Calculated results with some random noise added

When Mo migration by the interstitial mechanism in InGaAs2 (P-4m2) (ordered zinc-blende, charge +2, unpaired electrons: 2) is calculated with approximate r2SCAN (remark: The search reached its limit of time before it had tried every likely hop, so a lower path is likelier than usual; If the spin changes on the way, to 4 unpaired electrons, the barrier in r2SCAN could be as low as 0.62 eV; If the spin changes on the way, to 4 unpaired electrons, the barrier in HSE06 could be as low as 0.62 eV), the migration barrier (within the (0 0 1) plane) is 0.9 eV.
We ran approximate r2SCAN on Pd migration by the vacancy mechanism in Nb (Im-3m) (bcc, on Nb's site, paired with a vacancy of Nb) and found that its migration barrier (in all three dimensions) is 1.52 eV.
When In_i diffusion in AlN (1+ charge state) is calculated with approximate r2SCAN (remark: r2SCAN's barrier changed by +0.47 eV from the smaller supercell to the larger, so it may not be converged in the cell's size), the migration barrier (within the (0 0 1) plane) is 0.65 eV.
We ran approximate r2SCAN on Ru migration by the interstitial mechanism in C (Fd-3m) (diamond-cubic, charge 0, unpaired electrons: 2) (remark: If the spin changes on the way, to 0 unpaired electrons, the barrier in r2SCAN could be as low as 4.01 eV; If the spin changes on the way, to 0 unpaired electrons, the barrier in HSE06 could be as low as 3.85 eV) and found that its migration barrier (in all three dimensions) is 4 eV.
We ran approximate r2SCAN on N_i diffusion in monoclinic ZrO2 (P2_1/c) (3+ charge state) and found that its migration barrier (within the (1 0 0) plane) is 1.7 eV.
When Br_i diffusion in rutile SnO2 (P4_2/mnm) (1- charge state) is calculated with approximate HSE06 (remark: In r2SCAN a form with the displaced host atom further from the guest, or the host further rearranged, lies up to 0.5 eV below the lowest compact form), the migration barrier (along [0 0 1]) is 0.17 eV.
When Mo_i diffusion in α-quartz GeO2 (P3_121) (2+ charge state, unpaired electrons: 2) is calculated with approximate HSE06, the migration barrier (along [0 0 1]) is 1.37 eV.
When In_i diffusion in bixbyite Sc2O3 (Ia-3) (3+ charge state) is calculated with approximate r2SCAN, the migration barrier (in all three dimensions) is 1.17 eV.
We ran approximate r2SCAN on Zn migration by the vacancy mechanism in In2O3 (Ia-3) (bixbyite, on In's site, paired with a vacancy of In, charge -4) (remark: The guest and the vacancy have formal charges of one sign, so they may repel, and be kept together only by the definition) and found that its migration barrier (in all three dimensions) is 2.14 eV.
We ran approximate HSE06 on Cu_i diffusion in rhombohedral LaAlO3 (R-3c) (1+ charge state) and found that its migration barrier (in all three dimensions) is 1.43 eV.
When K migration by the interstitial mechanism in GaN (P63mc) (wurtzite, charge +1) is calculated with approximate HSE06, the migration barrier (within the (0 0 1) plane) is 0.92 eV.
When N_i diffusion in CdTe (1+ charge state, unpaired electrons: 2) is calculated with approximate r2SCAN, the migration barrier (in all three dimensions) is 1.33 eV.